ML-r²SCAN gives Zr2CGa (space group P63/mmc) (remark: probably metallic, and in good metals electrons carry most of the heat) a κ_min of 1.17 W m-1 K-1.